Estimated by a model fitted to DFT

crystal  theory  remark  W_sep [J m⁻²]
tetragonal InGaP₂(112) [zincblende (110)]/rhombohedral KDyS₂(101̄4) stack  ML-predicted r2SCAN+rVV10  -  0.58
cubic C(100)/tetragonal Ba₂ZrO₄(001) stack  ML-predicted r2SCAN+rVV10  -  0.62
tetragonal CoPt(100)/monoclinic TaSb₂(101̄) stack  ML-predicted r2SCAN+rVV10  -  3
P63/mmc Lu(0001) on Fm-3m ThN(100)  ML-predicted r2SCAN+rVV10  -  2.23
cubic CdF₂(111)/hexagonal Li₃P(0001) stack  ML-predicted r2SCAN+rVV10  -  0.82
cubic ScSb(100)/cubic KCl(100) stack  ML-predicted r2SCAN+rVV10  this method failed a lab check: work of separation  0.23
Fm-3m Au(110) on R-3m Bi(0001)  ML-predicted r2SCAN+rVV10  -  1.22
Fm-3m Co(100) on P63/mcm Ti5Si3(10-10)  ML-predicted r2SCAN+rVV10  -  5.24
Pm-3m SmRh(100) on I-4 ZnIn2Te4(100)  ML-predicted r2SCAN+rVV10  this method failed a lab check: work of separation  1.92
orthorhombic TiSi(001)/orthorhombic Sc₂Te₃(001) stack  ML-predicted r2SCAN+rVV10  this method failed a lab check: work of separation  0.88
cubic Ir(100)/cubic La(111) stack  ML-predicted r2SCAN+rVV10  -  4.7
hexagonal Li₃As(0001)/monoclinic TaON(100) stack  ML-predicted r2SCAN+rVV10  -  1.07